According to ML-r2SCAN+rVV10 with HSE06 band edges, Y vacancy in YS3 in P21/m (in the growth that favours it most) (remark: further charges may be stable) has an energy of defect formation with the Fermi level at the gap centre of 2.2 eV.

According to ML-r2SCAN with HSE06 band edges, Ga_Si in Hf3SiPbO9 in P321 (in the growth environment that most promotes this defect) (remark: further charges may be stable) has an energy of defect formation with the Fermi level at the gap centre of -0.6 eV.

At the ML-r2SCAN+rVV10 with HSE06 band edges level, H_i in IrTe6Br3 in R-3c (in the growth environment that most promotes this defect) (remark: further charges may be stable) shows an energy of defect formation with the Fermi level at the gap centre of 1.3 eV.

At the ML-r2SCAN with HSE06 band edges level, Si on Al's site in AlF3 in P4/nmm (in the growth that favours it most) (remark: further charges may be stable) shows an energy of defect formation with the Fermi level at the gap centre of 0.2 eV.

According to an ML model of the study of a defect (r2SCAN+rVV10, against HSE06's band edges), O_S in Ag2CdSiSe3S in Cm (remark: further charges may be stable) has a defect formation enthalpy at mid-gap EF under the growth conditions most favourable to the defect of 1.3 eV.

According to an ML model of the study of a defect (r2SCAN, against HSE06's band edges), H_i in Be3Zr3B2N8 in Pc (remark: further charges may be stable) has a defect formation enthalpy at mid-gap EF under the growth conditions most favourable to the defect of 0.6 eV.

At the ML-r2SCAN with HSE06 band edges level, O vacancy in Co2HfO4 in Pbam (in the growth that favours it most) (remark: further charges may be stable) shows an energy of defect formation with the Fermi level at the gap centre of 2.2 eV.

At the ML-r2SCAN with HSE06 band edges level, Zn on Ho's site in Ho3Al5O12 in Pmna (in the growth that favours it most) (remark: further charges may be stable) shows an energy of defect formation with the Fermi level at the gap centre of 0.5 eV.